Neural-network predictions for known or invented materials (not calculations):

KNbO3/Ba0.5Sr0.5ZrO3 heterostructure, (001) orientation, at the in-plane lattice constant of PrScO3 | an ML model of a dielectric-dependent hybrid with spin–orbit coupling (remark: this method failed a lab check) | hole barrier from KNbO3 into Ba0.5Sr0.5ZrO3 0.5 eV
β-Al0.75In0.25GaO3/β-(Al0.375Ga0.625)2O3 heterostructure, (010) orientation, at the in-plane lattice constant of β-Al0.25Ga1.75O3 | an ML model of a dielectric-dependent hybrid with spin–orbit coupling (remark: this method failed a lab check) | hole barrier from β-Al0.75In0.25GaO3 into β-Al0.75Ga1.25O3 0.0 eV
KNbO3/SrSn0.5Ti0.5O3 heterostructure, (001) orientation, at the in-plane lattice constant of PrScO3 | an ML model of a dielectric-dependent hybrid with spin–orbit coupling (remark: this method failed a lab check) | hole barrier from KNbO3 into SrSn0.5Ti0.5O3 0.4 eV
LaInO3/KTaO3 heterostructure, (001) orientation, at the in-plane lattice constant of LaInO3 | an ML model of a dielectric-dependent hybrid with spin–orbit coupling (remark: this method failed a lab check) | hole barrier from LaInO3 into KTaO3 0.0 eV
LaScO3/PbHf0.5Ge0.5O3 on YInO3(001) | an ML model of a dielectric-dependent hybrid with spin–orbit coupling (remark: this method failed a lab check) | hole barrier from LaScO3 into PbHf0.5Ge0.5O3 -0.8 eV
La0.5Bi0.5Al0.5Lu0.5O3/NaTa0.5Sb0.5O3 heterostructure, (001) orientation, at the in-plane lattice constant of SrTiO3 | an ML model of a dielectric-dependent hybrid with spin–orbit coupling (remark: this method failed a lab check) | hole barrier from La0.5Bi0.5Al0.5Lu0.5O3 into NaTa0.5Sb0.5O3 1.3 eV
NaNbO3/SrSn0.75Ti0.25O3 heterostructure, (001) orientation, at the in-plane lattice constant of BaTiO3 | an ML model of a dielectric-dependent hybrid with spin–orbit coupling (remark: this method failed a lab check) | hole barrier from NaNbO3 into SrSn0.75Ti0.25O3 0.5 eV
β-Al0.5Ga1.5O3/β-Al1.25Ga0.75O3 on β-Al0.75In0.25GaO3(001) | an ML model of a dielectric-dependent hybrid with spin–orbit coupling (remark: this method failed a lab check) | hole barrier from β-Al0.5Ga1.5O3 into β-Al1.25Ga0.75O3 0.2 eV